According to ML-r2SCAN, a neutral missing copper atom (v_Cu) in Cd2Cu3NiO6 (space group P1) (Cu-rich conditions) has a ΔE_f of 1.84 eV. According to ML-r2SCAN, a neutral Sr vacancy in Sr4ZnRh3 (space group I4/mmm) (Sr-rich) has a ΔE_f of 2.10 eV. At the ML-r2SCAN level, a neutral missing oxygen atom (v_O) in RbBa7Lu4Bi4O24 (space group P-43m) (O-rich conditions) shows a ΔE_f of 0.25 eV. According to ML-r2SCAN, a neutral missing germanium atom (v_Ge) in Y2Rh4GeSi3 (space group P-4m2) (Ge-rich conditions) has a ΔE_f of 1.65 eV. According to ML-r2SCAN, a neutral missing zinc atom (v_Zn) in zinc aluminate (space group Fd-3m) (Zn-rich conditions) has a ΔE_f of 7.49 eV. At the ML-r2SCAN level, a neutral missing zinc atom (v_Zn) in W2Ru3Zn (space group P4/mmm) (Zn-rich conditions) shows a ΔE_f of 1.90 eV. According to ML-r2SCAN, a neutral Co vacancy in Co2O (space group Pnnm) (Co-rich) has a ΔE_f of 0.17 eV. According to ML-r²SCAN+U, a neutral missing cobalt atom (v_Co) in CaNi3Co4O12 (space group Im-3) (Co-rich conditions) has a ΔE_f of 5.43 eV. At the ML-r2SCAN level, a neutral missing oxygen atom (v_O) in SrGe2O5 (space group Pbam) (O-rich conditions) shows a ΔE_f of 4.47 eV. According to ML-r2SCAN, a neutral missing sulfur atom (v_S) in Ag2BeSiS4 (space group I-42m) (S-rich conditions) has a ΔE_f of 2.24 eV. At the ML-r2SCAN level, a neutral missing oxygen atom (v_O) in Cu2TaO3 (space group P2/c) (O-rich conditions) shows a ΔE_f of 4.56 eV. According to ML-r2SCAN, a neutral O vacancy in Sr2(PO4)Cl (space group Pbcm) (O-rich) has a ΔE_f of 5.31 eV. According to ML-r2SCAN, a neutral missing oxygen atom (Va_O) in vanadium(III) phosphate (space group Cmcm) (O-rich conditions) has a ΔE_f of 4.80 eV. At the ML-r2SCAN level, a neutral missing nitrogen atom (v_N) in Tc4Os2CN (space group P-6m2) (N-rich conditions) shows a ΔE_f of 1.81 eV. According to ML-r2SCAN, a neutral Ca vacancy in Ca6Cu2Sn (space group Immm) (Ca-rich) has a ΔE_f of 1.11 eV. According to ML-r2SCAN, a neutral missing aluminum atom (v_Al) in Ti5Al3N (space group C2/m) (Al-rich conditions) has a ΔE_f of 2.74 eV. According to ML-r²SCAN+rVV10, a neutral missing silver atom (v_Ag) in Ag2ZnGeTeSe3 (space group Cm) (Ag-rich conditions) has a ΔE_f of 0.14 eV. According to ML-r2SCAN, a neutral missing cobalt atom (v_Co) in CoMn2O6 (space group P-31m) (Co-rich conditions) has a ΔE_f of 6.50 eV. According to ML-r²SCAN+U, a neutral K vacancy in Cs4KNaFe2F12 (space group R-3m) (K-rich) has a ΔE_f of 6.22 eV. At the ML-r2SCAN level, a neutral Ru vacancy in BaRu2Nb2 (space group I4/mmm) (Ru-rich) shows a ΔE_f of 1.99 eV. According to ML-r2SCAN, a neutral N vacancy in Hf16Th3InS4N8 (space group P4/mmm) (N-rich) has a ΔE_f of 3.27 eV. At the ML-r2SCAN level, a neutral missing germanium atom (v_Ge) in Mg4GeSi (space group Cmmm) (Ge-rich conditions) shows a ΔE_f of 2.48 eV. At the ML-r²SCAN+rVV10 level, a neutral missing carbon atom (v_C) in C4H8N2O3 (space group P2_1/c) (C-rich conditions) shows a ΔE_f of 0.97 eV. According to ML-r2SCAN, a neutral As vacancy in AuGa3As2Se2 (space group Pc) (As-rich) has a ΔE_f of 2.62 eV.